Estimated by a model fitted to DFT

We ran ML-estimated r2SCAN+rVV10 on a LiGa (111) [Fd-3m]/ScB12 (100) [Fm-3m] junction and found that its work per unit area to separate the interface into two free surfaces is 2.19 J/m².